Predictions of a model fitted to DFT for known or invented materials

formula	space group	theory	ratio of absorption cross-section to particle volume for a small sphere suspended in water at wavelengths of 700 to 1350 nm [μm²/μm³]
BiMg2O4	C2/m, No. 12	ML-r2SCAN meta-GGA	6.22